Estimates, from a fitted model

Table. ML-estimated rigidity [GPa].
V0.3Ti0.7O2 is 89
Ti2InC0.2N0.8 is 89
Fe2.925Sr0.0032Ca0.0778Mg0.069Al1.9Si3O12 is 94
GeOTa2Y is 77
SAlSi is 24.8
DyFeW is 49.3
RuSe1.5S0.5 is 106
CdGaAsS is 30.0